Machine-learning estimates, not calculations

Pbam Ca2SnO4(111) on R-3m SrCN2(01-12)
functional: ML-estimated r2SCAN+rVV10
work of separation: 0.9 J/m2

tetragonal ZrGeO4(001)/cubic RbBr(100) stack
functional: ML-estimated r2SCAN+rVV10
work of separation: 0.4 J/m2

cubic Ag(110)/rhombohedral PtTe(0001) stack
functional: ML-estimated r2SCAN+rVV10
work of separation: 1.2 J/m2

rhombohedral Bi(0001)/cubic KMnF3(111) stack
functional: ML-estimated r2SCAN+rVV10
remark: this method failed a lab check: work of separation
work of separation: 0.4 J/m2

tetragonal Sn(110)/orthorhombic ZnGeN2(100) stack
functional: ML-estimated r2SCAN+rVV10
remark: this method failed a lab check: work of separation
work of separation: 1.5 J/m2

monoclinic CuAl(11-2)/hexagonal Nb4AlC3(0001) stack
functional: ML-estimated r2SCAN+rVV10
work of separation: 3.8 J/m2

In(101)/MgWO4(010) (wolframite structure) interface
functional: ML-estimated r2SCAN+rVV10
remark: this method failed a lab check: a work of adhesion's change between two substrates
work of separation: 0.4 J/m2

P63/mmc Zn(0001) on Pm-3m CsCl(110)
functional: ML-estimated r2SCAN+rVV10
remark: this method failed a lab check: work of separation
work of separation: 0.4 J/m2

Ce(001)/Na2O(110) (antifluorite structure) interface
functional: ML-estimated r2SCAN+rVV10
remark: this method failed a lab check: a work of adhesion's change between two substrates
work of separation: 1.5 J/m2

Imm2 Cu2SnTe3(101) on P42/mnm MoO2(100)
functional: ML-estimated r2SCAN+rVV10
work of separation: 0.6 J/m2

tetragonal CuAu(110)/orthorhombic CoB(001) stack
functional: ML-estimated r2SCAN+rVV10
work of separation: 3.3 J/m2

cubic Ag(111)/cubic CoGa(111) stack
functional: ML-estimated r2SCAN+rVV10
work of separation: 2.5 J/m2

tetragonal MgF2(110)/trigonal La2O3(0001) stack
functional: ML-estimated r2SCAN+rVV10
work of separation: 1.1 J/m2

Sr(001)/NaCl(001) (rock salt structure) interface
functional: ML-estimated r2SCAN+rVV10
remark: this method failed a lab check: a work of adhesion's change between two substrates
work of separation: 0.2 J/m2

rhombohedral As(0001)/tetragonal ZnF2(101) stack
functional: ML-estimated r2SCAN+rVV10
remark: this method failed a lab check: work of separation
work of separation: 0.4 J/m2

rhombohedral HgIn(01-12)/cubic NiAl(110) stack
functional: ML-estimated r2SCAN+rVV10
work of separation: 1.7 J/m2